These calculated values have been blurred a little, so none is exact

1. TiN in Fm-3m, F on the N site paired with a N vacancy, rock-salt: approximate r2SCAN long-range migration barrier (in all three dimensions) 2.58 eV
2. C in Fd-3m, Be migration by the interstitial mechanism, diamond-cubic, charge +2: approximate HSE06 migration barrier (in all three dimensions) 1.46 eV